ML-DFT-r2SCAN gives orthorhombic AlNaO4Zr (Imma, no. 74) a hole mass of 2.25 m_e. ML-DFT-r2SCAN gives orthorhombic AlBeLa3O8Sr (Amm2, no. 38) a hole mass of 2.20 m_e. ML-r2SCAN+rVV10 predicts that triclinic C14H21N3OS (P-1, no. 2) has a hole mass of 10.6 m_e. ML-r2SCAN+rVV10 predicts that monoclinic Cl2CsGeI (Cm, no. 8) has a hole mass of 0.146 m_e. ML-DFT-r2SCAN predicts that ZnS2O7 (P21/c) has a hole mass of 7.1 m_e. ML-r2SCAN+rVV10 predicts that TlLiPb2Br6 (R3) has a hole mass of 1.29 m_e. ML-DFT-r2SCAN gives monoclinic Ca2LuO4 (C2/c, no. 15) a hole mass of 3.9 m_e. ML-r2SCAN+U gives RaMoF5 (P212121) a hole mass of 24.3 m_e.